Estimates, from a fitted model

Table. ML-estimated elastic stiffness constant C12 [GPa].
F2 is 3.57
ZrS0.0564O0.8836 is 116
CoGa6Nd3 is 45.2
AlVO4 (aluminium orthovanadate) is 90
Sr0.074Ba0.666Fe0.18Mg0.08Al2O4 is 79
Cr0.885In1.85Al0.15 is 42.0
Ni0.9977Pt0.0023 is 155
V3Sb5.74S1.26 is 36.3
PdAu4 is 159
As0.98B0.02 is 27.1
BCrNi is 152
Li0.2Cs0.8Cl is 9.7
CaEu2Mn2SnO9 is 96
SrB8O13 is 40.8
Re0.8Mn0.2 is 240
Tl0.08Eu0.92Te is 8.8
HYb2 is 15.6
Be2Rh is 103
H3MnTl is 31.7
I6Se [Im-3m] is 7.4
Rb0.05Na0.95Cl is 11.9
C0.98B0.02 is 124
YbGe2 (ytterbium digermanide) is 37.7
SrBr0.9Cl0.1F is 27.6